ML estimates for real and hypothetical materials:

Calculations on Ag2 O3 Si1 (P212121, #19) with ML-r²SCAN yield an electron effective mass m* of 0.60 m0.
With ML-r²SCAN+rVV10, we obtain for ordered C4I3BrOSe2 (Pnma, #62) an electron effective mass m* of 2.23 m0.
Calculations on Cu1 F14 Mn2 Sr2 Zn1 (C2/c, #15) with ML-r²SCAN+U yield an electron effective mass m* of 21.5 m0.
With ML-r²SCAN+rVV10, we obtain for AcSbS3 (P212121) an electron effective mass m* of 0.78 m0.
With ML-r²SCAN, we obtain for the sodium scandium sulfide NaScS2 (R3m, #160) an electron effective mass m* of 0.74 m0.
Calculations on Cr8 Ga4 Na1 O16 Te3 (P-1, #2) with ML-r²SCAN+U yield an electron effective mass m* of 1.90 m0.
With ML-r²SCAN, we obtain for the actinium protactinium oxide AcPaO4 (I41/amd, #141) an electron effective mass m* of 4.9 m0.
Calculations on the thallium chromium nickel fluoride Tl2CrNiF8 (P1, #1) with ML-r²SCAN+U yield an electron effective mass m* of 9.9 m0.
Calculations on C8H11Cl2O2PPd (P-1, #2) with ML-r²SCAN+rVV10 yield an electron effective mass m* of 7.9 m0.
With ML-r²SCAN, we obtain for Na2TiHfO5 (P4/nmm) an electron effective mass m* of 1.99 m0.
Calculations on Cd2 P2 Se1 Sn1 (I-4m2, #119) with ML-r²SCAN yield an electron effective mass m* of 0.074 m0.
With ML-r²SCAN, we obtain for Ag2 As1 Cu1 S4 (Pmn21, #31) an electron effective mass m* of 0.161 m0.
Calculations on the sodium osmium oxide Na5OsO6 (C2/m, #12) with ML-r²SCAN yield an electron effective mass m* of 5.4 m0.
With ML-r²SCAN, we obtain for the rubidium osmium fluoride Rb2OsF8 (Imm2, #44) an electron effective mass m* of 19.6 m0.
Calculations on HgBeS2 (Pnma) with ML-r²SCAN+rVV10 yield an electron effective mass m* of 0.33 m0.
Calculations on Br2 F4 Hg1 Tl2 (C2/m, #12) with ML-r²SCAN+U yield an electron effective mass m* of 0.80 m0.